# Estimates from a network trained on simulations for possibly hypothetical materials (not first-principles results)

1. Ta3Cr on amorphous Al2O3 with 4.5 O/nm² between them: ML-r2SCAN meta-GGA (remark: a learned potential made the glass) unrelaxed work of separation 2.34 J/m²
2. a-HfO2 with a Nb3Be metal gate, interfacial oxygen 4.5 nm⁻²: ML-r2SCAN meta-GGA (remark: a learned potential made the glass) unrelaxed work of separation 3.23 J/m²